Estimates from a network trained on simulations (not simulated directly)

With ML-RPBE, we obtain for Ti₂IrZn(102) (space group P4/mmm, tetragonal) an adsorption energy of atomic hydrogen at the GGA-RPBE level of -0.74 eV.
Calculations on As on P's site in Cs2MgCdP2 (space group P-4m2) (in the growth that favours it most) with ML-r2SCAN+rVV10 with HSE06 band edges (remark: further charges may be stable) yield a midgap formation energy of 0.03 eV.
With ML-r2SCAN+rVV10, we obtain for SrLaO₂(O₂) (space group Cm, monoclinic) a modulus of rigidity of 27.9 GPa.
With ML-r²SCAN, we obtain for Th₂GeTe(01-15) (space group R-3m, rhombohedral) a surface energy of 0.91 J m⁻².
Calculations on amorphous Al31Sr27Ni27Nb15 oxynitride with 63% N with ML-r2SCAN+rVV10 (remark: a learned potential made the glass) yield an elastic modulus (E) of 96 GPa.
With ML-r2SCAN+D4, we obtain for Th₂SbTe₂(0001) (space group R-3m, rhombohedral) a surface energy of 0.08 J m⁻².
Calculations on PaTl₄Cu₃Se₄O₁₀ (space group I4/m, tetragonal) with ML-r2SCANh yield a high-frequency dielectric constant of 5.51.
Calculations on Ta6Ga5WN17 (space group P21/c) with ML-r²SCAN yield a B_0 of 215 GPa.
With ML-r2SCAN+rVV10 with HSE06 band edges, we obtain for the BaO(001)–Rh(111) interface an electron injection barrier of 1.74 eV.
Calculations on the (111) surface of Ni (space group Fm-3m) with ML-r²SCAN yield an E_ad of O using r²SCAN of 0.02 eV.
Calculations on PmAu₁₂ (space group Fm-3m, cubic) with ML-r²SCAN (remark: without LO-TO splitting) yield a highest optical phonon frequency at Γ of 186 1/cm.
Calculations on the AlN(11−20)–Hf(0001) interface with ML-r2SCAN+rVV10 (remark: this method failed a lab check) yield an interfacial work of separation of 2.72 J m⁻².